Estimates, from a fitted model

For each compound: ML-estimated electron affinity [eV]; ML-estimated volume per atom [Å³]; ML-estimated highest zone-centre phonon frequency [cm⁻¹]; ML-estimated modulus of rigidity [GPa]
ordered LaAl0.5Ga0.5N2, 1.65, 14.0, 759, 72
K2TeAu2Cl12, 5.49, 28, 389, 5.2
NdGa2N3, 2.59, 13.3, 712, 81
cubic Cl3CsTe (#221), 3.58, 34, 283, 7.4
RbInBr4, 3.41, 37, 225, 5.1
MgAg2GeSe4, 4.78, 25, 309, 14.4
Fe2S3 (diiron trisulfide), 4.41, 15.9, 409, 37.9
BaAg6SnSe2S4, 3.62, 23, 318, 15.2